Machine-learning estimates, not calculations

According to ML-hybrid DFT (HSE06), the (Ga$_{\mathrm{In}}$ + Mo$_{\mathrm{In}}$) complex in zinc blende InP has a binding energy (Ga$_{\mathrm{In}}^{0}$ + Mo$_{\mathrm{In}}^{+}$ -> (Ga$_{\mathrm{In}}$–Mo$_{\mathrm{In}}$)$^{+}$, positive = bound) of 0.01 eV.